rhombohedral TiSc$_2$NiO$_6$ (R3) was studied in ML-r2SCAN+U, where its largest atomic moment equals 1.68 μB.

Within ML-r2SCAN meta-GGA, Na3Cr4As4 (R3c) is found to have a largest atomic moment of 3.37 μB.

Within ML-r2SCAN+rVV10, monoclinic Pt$_5$CuCoFe$_2$S$_4$Kr (P2$_1$/m) is found to have a largest atomic moment of 3.05 μB.

triclinic MnPtSbS$_6$ (P$\bar{1}$) was studied in ML-r2SCAN+rVV10, where its largest atomic moment equals 3.55 μB.